Task: estimate the ML-r²SCAN+rVV10 result for olivine-type magnesium orthosilicate (100) with a copper(001) overlayer (remark: this method failed a lab check).
Answer: ideal work of separation 0.97 J/m^2

Task: estimate the ML-r2SCAN result for orthorhombic LiRaYO3 in Cmcm, No. 63.
Answer: modulus of rigidity (G) 47.2 GPa

Q: What does ML-r²SCAN+rVV10 give for a (01-12)-oriented trigonal Mg3TeSe2 surface in P-3m1, No. 164?
A: The ionisation energy is 4.71 eV.

Task: estimate the ML-HSE06 + SOC result for GaAs0.25Sb0.75/GaP0.0625Sb0.9375 on GaSb(110) (remark: this method failed a lab check).
Answer: band offset VBM(GaAs0.25Sb0.75) − VBM(GaP0.0625Sb0.9375) -0.03 eV

Q: What does ML-r²SCAN+rVV10 give for amorphous silicon calcium boron oxynitride (Ca/(Si+Ca+B) = 0.12, B/(Si+Ca+B) = 0.11, N/(N+O) = 0.79) (remark: a learned potential made the glass)?
A: The mass density is 2.85 g/cm^3.

Task: estimate the ML-r²SCAN+rVV10 result for the (100) surface of LaPd4Bi4 in I4/m.
Answer: specific surface energy 0.74 J/m^2

Q: What does ML-r²SCAN+rVV10 give for C15H17NO2S in P-1?
A: The estimated band gap Eg is 3.45 eV.

Task: estimate the ML model of a learned potential result for amorphous As74Ti26 oxynitride with 8% N.
Answer: mass density 3.85 g/cm^3

Task: estimate the ML-r²SCAN+U result for Mg14CuNiO16 in Pmmm.
Answer: modulus of rigidity (G) 125 GPa

Q: What does ML-r²SCAN on a learned potential's paths give for vacancy-mediated Sc self-diffusion in tetragonal Y2ScIn9 in P4/mmm, No. 123 (path: the easiest)?
A: The barrier height for migration is 1.81 eV.

Q: What does ML-r²SCAN with HSE06 band edges give for a Sc interstitial (Sc_i) in rhombohedral ScLaO3 in R-3c, No. 167 (remark: further charges may be stable)?
A: The ε(0/−1) − Ev is 5.07 eV.

Q: What does ML-r²SCAN+rVV10 give for calcium chromate (101) with a tetragonal barium titanate (110) overlayer (remark: this method failed a lab check)?
A: The ideal work of separation is 0.95 J/m^2.